Approximate values from a learned model for possibly hypothetical materials (not calculations):

ML-r²SCAN+rVV10 with HSE06 band edges run on fluorite-type PtIn2(111) on an orthorhombic BaB2Se6(001) substrate (remark: this method failed a lab check) finished: n-type barrier height = 1.0 eV
ML-r²SCAN+rVV10 with HSE06 band edges run on cubic Mo3Ga(100) on a tetragonal InGaSb2(100) [zincblende (110)] substrate, coincidence cell 2 (remark: this method failed a lab check) finished: n-type barrier height = 0.0 eV
ML-r²SCAN+rVV10 with HSE06 band edges run on Fm-3m HoAs(100) on I-42d CuInSe2(110) (remark: this method failed a lab check; 4f levels left out) finished: n-type barrier height = 0.0 eV
ML-r²SCAN+rVV10 with HSE06 band edges run on hexagonal Ru(10-11) on an orthorhombic perovskite BaTiO3(100) substrate (remark: this method failed a lab check) finished: n-type barrier height = 0.5 eV
ML-r²SCAN+rVV10 with HSE06 band edges run on CsCl-type TiTc(100) on a hexagonal AlN(0001)A substrate (remark: this method failed a lab check) finished: n-type barrier height = 2.8 eV
ML-r²SCAN+rVV10 with HSE06 band edges run on L12-ordered CuAu3(110) on a trigonal CaMg2N2(0001) substrate (remark: this method failed a lab check) finished: n-type barrier height = 2.3 eV
ML-r²SCAN+rVV10 with HSE06 band edges run on tetragonal Y2BiO2(001) on a tetragonal Ba2SnO4(001) substrate (remark: this method failed a lab check) finished: n-type barrier height = 0.3 eV
ML-r²SCAN+rVV10 with HSE06 band edges run on α-V3S(110) on a triclinic HfZrO4(001) [baddeleyite (001)] substrate (remark: this method failed a lab check) finished: n-type barrier height = 1.1 eV